Estimates from a network trained on simulations for possibly hypothetical materials (not first-principles results).

Calculations on orthorhombic Mo₃O₇F₂ in Amm2 with ML-r2SCAN yield an ε2^inter(3 eV) of 1.0.

With ML-r2SCAN, we obtain for PdHfRuPt in F-43m an ε2^inter(5 eV) of 11.

Calculations on CaTi4Se8 in R-3m with ML-r2SCAN yield a largest principal plasma frequency of 2.6 eV.

With ML-r2SCAN, we obtain for rhombohedral CaSc₂Pt₂Ga₇ intermetallic in R-3m a N(EF) of 0.41 per eV per atom.

With ML-r2SCAN+rVV10, we obtain for Fm-3m Al(110) on I41/a SrMoO4(001) a shortest interfacial contact distance of 1.8 Å.

With ML-r2SCAN+rVV10, we obtain for monoclinic Ge₄AsTeSe₂ in P2/m a resistivity–mean free path product along the worst axis of 21 ×10⁻¹⁶ Ω m².

With ML-r2SCAN+rVV10, we obtain for triclinic Cs₄MnAs₂O₈(1-10) surface in P-1 an estimated electronic band gap of the surface of 2.6 eV.

Calculations on orthorhombic iron platinum germanide FePtGe in Pnma with ML-r2SCAN yield a vF,rms of 3.9 ×10⁵ m/s.

With ML-r2SCAN+rVV10, we obtain for the Al (111)/diamond-structured C (110) interface (remark: this method failed a lab check) an effective work of adhesion min(W_sep, 2γ_metal) of 2.1 J/m^2.

With ML-r2SCAN, we obtain for monoclinic dysprosium erbium sulfide Dy₃Er₂S₆ in C2/m a ρ0λ along the best axis of 17 ×10⁻¹⁶ Ω m².

With ML-r2SCAN, we obtain for monoclinic Y₆PSe₂Te₃ in C2/m a ρ0λ along the best axis of 23 ×10⁻¹⁶ Ω m².

Calculations on tetragonal NiAl₈ intermetallic in I4/mmm with ML-r2SCAN yield an ε2^inter(0.5 eV) of 171.

Calculations on orthorhombic Fe₆NiPd intermetallic in Cmmm with ML-r2SCAN yield a reflectance at 450 nm of 54 %.

Calculations on HfNbGe2 in I4/mcm with ML-r2SCAN yield an atomic volume of 18 Å³/atom.

With ML-r2SCAN, we obtain for monoclinic Y₃Mg₃RhCuGa in Cm an ε2^inter(3 eV) of 9.

Calculations on monoclinic Cr₄BN₅ in C2/m with ML-r2SCAN yield an average imaginary part of the interband relative permittivity (800–2500 nm) of 16.